Estimated by a model fitted to DFT

Crystal; Method; Remark; Work of separation [J/m2]
PtTe2(0001) (P-3m1)/BaNbO3(111) (Pm-3m) interface; ML-predicted r²SCAN+rVV10; -; 1.71
Fm-3m YSb(100) on P63/mmc Os(0001); ML-predicted r²SCAN+rVV10; -; 2.56
Pm-3m ScRh3(100) on Fm-3m BaO(100); ML-predicted r²SCAN+rVV10; this method failed a lab check: work of separation; 1.88
WSi2(001) (I4/mmm)/Ti5Si4(001) (P4_12_12) interface; ML-predicted r²SCAN+rVV10; -; 3.87
Bi2Ir2O7(110) (Fd-3m)/Rb2PtCl6(110) (Fm-3m) interface; ML-predicted r²SCAN+rVV10; this method failed a lab check: work of separation; 0.78
Ni3N(10-11) (P6_322)/Os(10-11) (P6_3/mmc) interface; ML-predicted r²SCAN+rVV10; -; 5.21
BaNbO3(100) (Pm-3m)/CoGa3(100) (P4_2/mnm) interface; ML-predicted r²SCAN+rVV10; -; 1.78
SrMg2Bi2(0001) (P-3m1)/In4Sn3O12(001) (P-1) interface; ML-predicted r²SCAN+rVV10; -; 1.92
Zr-terminated Zr2SnC(0001) (211 MAX type) covered by Sr(001); ML-predicted r²SCAN+rVV10; this method has passed no lab check, and failed one on pairs that react; 1.56
Tm(10-10) (P6_3/mmc)/AlP(110) (F-43m) interface; ML-predicted r²SCAN+rVV10; this method failed a lab check: work of separation; 2.43
GaP(110) (F-43m)/CoAl2O4(100) (Fd-3m) interface; ML-predicted r²SCAN+rVV10; -; 2.05
Pb(001) on NiSi(210) (MnP structure); ML-predicted r²SCAN+rVV10; this method has passed no lab check, and failed one on pairs that react; 1.56
PaIr3(110) (Pm-3m)/BaTiO3(11-20) (R3m) interface; ML-predicted r²SCAN+rVV10; this method failed a lab check: work of separation; 2.38
V(110) (Im-3m)/W5Si3(101) (I4/mcm) interface; ML-predicted r²SCAN+rVV10; -; 5.12
HfGeO4(001) (scheelite type) covered by Rh(111); ML-predicted r²SCAN+rVV10; this method failed a lab check: a work of adhesion's change between two substrates; 1.28
P6/mmm LaZn5(0001) on Fm-3m CaTe(100); ML-predicted r²SCAN+rVV10; this method failed a lab check: work of separation; 0.87
HfSi(210) (FeB type) covered by Al(111); ML-predicted r²SCAN+rVV10; this method has passed no lab check, and failed one on pairs that react; 2.3
Lu2WO6(100) (P2/c)/HfSe3(001) (P2_1/m) interface; ML-predicted r²SCAN+rVV10; -; 0.37
Na2Te(110) (Fm-3m)/GeO2(110) (P4_2/mnm) interface; ML-predicted r²SCAN+rVV10; -; 0.74
V3B4(112) (Immm)/Al(110) (Fm-3m) interface; ML-predicted r²SCAN+rVV10; -; 2.55
NaCl(100) (Fm-3m)/BiOCl(001) (P4/nmm) interface; ML-predicted r²SCAN+rVV10; -; 0.36
CdF2(110) (fluorite type) covered by Ru(0001); ML-predicted r²SCAN+rVV10; this method failed a lab check: a work of adhesion's change between two substrates; 1.41
Li(100) (Im-3m)/Zr(10-11) (P6_3/mmc) interface; ML-predicted r²SCAN+rVV10; -; 1.71
Zr2Si(101) (I4/mcm)/TaRu(101) (P4/mmm) interface; ML-predicted r²SCAN+rVV10; -; 3.87
TiRu(100) (Pm-3m)/HfTe2(0001) (P-3m1) interface; ML-predicted r²SCAN+rVV10; -; 1.67
MgB4(001) (Pnma)/NdOCl(001) (P4/nmm) interface; ML-predicted r²SCAN+rVV10; -; 0.46
Ta2AlC(0001) (P6_3/mmc)/PbCl2(101) (Pnma) interface; ML-predicted r²SCAN+rVV10; this method failed a lab check: work of separation; 1.66
Ibam SiS2(100) on P-3m1 PtS2(0001); ML-predicted r²SCAN+rVV10; -; 0.15
YSb(100) (Fm-3m)/HoHg(110) (Pm-3m) interface; ML-predicted r²SCAN+rVV10; -; 1.43
Ba2ZrO4(001) (I4/mmm)/Ba2PbO4(001) (I4/mmm) interface; ML-predicted r²SCAN+rVV10; -; 1.58
GaN(100) (F-43m)/Sr4P2O(110) (I4/mmm) interface; ML-predicted r²SCAN+rVV10; -; 2.28
Ti2InN(0001) (P6_3/mmc)/Rh(100) (Fm-3m) interface; ML-predicted r²SCAN+rVV10; -; 6.53